Rough figures, taken from calculations and perturbed at random

crystal & space group & case & method & remark & result \\
\hline
InGaZnO4 & P2/m & Al occupying one Ga site as a nearest neighbour of a single In vacancy, an ordered alloy & approximate HSE06 & Al_Ga–v_In can rearrange into a lower defect & reaction energy gain for Al_Ga(0) + v_In(-3) → Al_Ga–v_In(-3) 0.15 eV \\
quartz (SiO2) & P3221 & one C atom in place of a host Si atom with the P_Si substitutional defect as its nearest neighbour & approximate HSE06 & - & neutral complex dissociation energy 1.22 eV \\
4H-SiC & - & Ga_Si-F_i complex & approximate HSE06 & - & binding energy for Ga_Si(-1) + F_i(+1) → Ga_Si–F_i(0) 0.27 eV \\
α-Al2O3 & - & Ge substituting for Al in the first coordination shell of one La atom in place of a host Al atom & approximate HSE06 & - & complex binding energy for total charge +3 -0.38 eV \\
monoclinic HfO2 & P21/c & Sn-on-Hf substitution and the Ba-on-Hf substitution on neighbouring sites & approximate HSE06 & the host may rearrange around Ba_Hf–Sn_Hf(+1); a lower state of Ba_Hf–Sn_Hf(+1) may be missing; the host may rearrange around Ba_Hf(+1); a lower state of Ba_Hf(+1) may be missing & binding energy of the complex formed via Ba_Hf(+1) + Sn_Hf(0) → Ba_Hf–Sn_Hf(+1) 0.24 eV \\
diamond cubic Si & Fd-3m & In on Si's site next to a vacancy of Si & approximate HSE06 & - & fixed-charge binding energy (q = +1) 2.37 eV \\
wurtzite AlN & P63mc & B_Al-B_Al pair & approximate HSE06 & - & binding energy for E_F pinned at mid-gap 0.06 eV \\
wurtzite GaN & - & Ca on Ga's site next to Ge on Ga's site & approximate HSE06 & - & binding energy for all-neutral constituents 3.4 eV \\